## Hf2Pd5Au in #55
ML-r2SCAN results
reflectance dip wavelength: 553 nm

## SrTiIr2Al in I-4m2
ML-r2SCAN results
reflectance dip wavelength: 547 nm

## Ca3La9In16Ni16 in #7
ML-r2SCAN results
reflectance dip wavelength: 487 nm

## Os2FeGe in #225
ML-r2SCAN results
reflectance dip wavelength: 537 nm

## Nb3RhC2 in #194
ML-r2SCAN results
reflectance dip wavelength: 454 nm

## Ca3La2HfAs6 in #12
ML-r2SCAN results
reflectance dip wavelength: 458 nm

## YPt6Sn in #229
ML-r2SCAN results
reflectance dip wavelength: 604 nm

## Pd12Cu3Ag in P4/mmm
ML-r2SCAN results
reflectance dip wavelength: 461 nm

## Ba4SrTlAl5 in #187
ML-r2SCAN results
reflectance dip wavelength: 486 nm

## NaRu2Ge10 in #3
ML-r2SCAN results
reflectance dip wavelength: 597 nm

## AlCr2Te4 in Fd-3m
ML-r2SCAN results
reflectance dip wavelength: 562 nm

## Zr8Co3Ni3Ir2 in #111
ML-r2SCAN results
reflectance dip wavelength: 483 nm

## Y5Ni2Bi in #140
ML-r2SCAN results
reflectance dip wavelength: 453 nm

## TiIrAl3 in #221
ML-r2SCAN results
reflectance dip wavelength: 421 nm

## BaZrZnSn2 in #119
ML-r2SCAN results
reflectance dip wavelength: 541 nm

## YbGa4Ge2 in I4cm
ML-r2SCAN results
reflectance dip wavelength: 547 nm

## YAl12 in #204
ML-r2SCAN results
reflectance dip wavelength: 574 nm

## Nb2Zn4Pt3Rh3 in #5
ML-r2SCAN results
reflectance dip wavelength: 569 nm

## Ba4Ga2In3 in #12
ML-r2SCAN results
reflectance dip wavelength: 532 nm

## CuRhSn5 in P4/mmm
ML-r2SCAN results
reflectance dip wavelength: 489 nm

## Y4PtRh5 in #123
ML-r2SCAN results
reflectance dip wavelength: 436 nm

## Y6BSe3S2 in C2/m
ML-r2SCAN results
reflectance dip wavelength: 452 nm

## ScNbVRh in #99
ML-r2SCAN results
reflectance dip wavelength: 428 nm

## Sc6GaAl in #123
ML-r2SCAN results
reflectance dip wavelength: 428 nm